These calculated values have been blurred a little, so none is exact

- crystalline InGaZnO4, with Ga and Zn ordered in rows, complex of Zn at a Ga site and a V_O vacancy: approximate HSE06 binding energy of the complex formed via Zn_Ga(-1) + v_O(+2) → Zn_Ga–v_O(+1) 1.18 eV
- 3C-SiC, carbon in place of one silicon atom paired with oxygen on the carbon site: approximate HSE06 energy released by the reaction C_Si(0) + O_C(+1) → C_Si–O_C(+1) 1.74 eV
- β-Si3N4 [P63/m], Mg_Si-O_i pair: approximate HSE06 (remark: Mg_Si–O_i(0) can rearrange into a lower defect; Mg_Si–O_i can rearrange into a lower defect) energy lowering upon pairing, Mg_Si(0) + O_i(0) → Mg_Si–O_i(0) 1.52 eV
- alpha-quartz SiO2 [P3221], Al_Si-N_O complex: approximate HSE06 Fermi-level-dependent binding energy at mid-gap -0.3 eV
- baddeleyite (ZrO2), Ca on Zr's site next to Ca on Zr's site: approximate HSE06 (remark: the host may rearrange around Ca_Zr–Ca_Zr(0); the host may rearrange around Ca_Zr(0)) energy gain upon Ca_Zr(0) + Ca_Zr(0) → Ca_Zr–Ca_Zr(0) -0.18 eV
- bixbyite In2O3 [Ia-3], silicon on the indium site next to interstitial hydrogen: approximate HSE06 binding energy of the +2 complex -0.08 eV
- o-HfO2 [Pca21], N atom occupying an O site next to Sc at a Hf site: approximate HSE06 binding energy (attraction positive) for N_O(+1) + Sc_Hf(-1) → N_O–Sc_Hf(0) 0.55 eV
- wurtzite GaN, Ca on Ga's site next to Zn on Ga's site: approximate HSE06 complex binding energy, Ca_Ga(-1) + Zn_Ga(-1) → Ca_Ga–Zn_Ga(-2) -0.28 eV
- germanium, Al_Ge-V_Ge pair: approximate HSE06 (remark: Al_Ge–v_Ge(-2) may not be converged) complex binding energy with E_F at mid-gap 1.03 eV
- zinc-blende GaAs, substitutional O on the As site paired with one Ga atom in place of a host As atom at nearest-neighbour distance: approximate HSE06 pair binding energy for a Fermi level at mid-gap 1.1 eV
- cubic Y2O3 [Ia-3], nearest-neighbour configuration of N on the O sublattice and a single N atom replacing O: approximate HSE06 (remark: N_O–N_O(+4) may not be converged; the host may rearrange around N_O–N_O(+4)) binding energy (positive if they attract) (N_O(+2) + N_O(+2) → N_O–N_O(+4)) 3.06 eV
- α-Al2O3, F_O-F_O complex: approximate HSE06 binding energy (positive if they attract) (F_O(+1) + F_O(+1) → F_O–F_O(+2)) -0.76 eV
- diamond, S in place of one C atom beside substitutional P on the C sublattice: approximate HSE06 binding energy (positive if they attract) (P_C(+1) + S_C(+1) → P_C–S_C(+2)) -1.74 eV
- zinc-blende InP [F-43m], P on the In sublattice and Zn substituting for In on neighbouring sites: approximate HSE06 neutral binding energy 1.79 eV
- Hf0.5Zr0.5O2 in hafnia's polar orthorhombic form, with Hf and Zr in alternate (001) planes, one Mg atom in place of a host Hf atom immediately neighbouring a single Y atom replacing Hf: approximate HSE06 (remark: the host may rearrange around Mg_Hf–Y_Hf(+1); Mg_Hf–Y_Hf can rearrange into a lower defect; the host may rearrange around Mg_Hf(+1); a lower state of Mg_Hf(+1) may be missing) binding energy (positive if they attract) (Mg_Hf(+1) + Y_Hf(0) → Mg_Hf–Y_Hf(+1)) 1.04 eV
- HfSiO4 [I41/amd], N on O's site next to Y on Hf's site: approximate HSE06 pair binding energy (N_O(-1) + Y_Hf(-1) → N_O–Y_Hf(-2)) -0.95 eV